Neural-network predictions for real and hypothetical materials (not simulated directly).

ML-HSE06 hybrid DFT gives Pr incorporated on the Cu sublattice in VMgCuO4 in Cmcm (remark: further charges may be stable; 4f levels left out) an E(+/0) - E_VBM of 1.67 eV.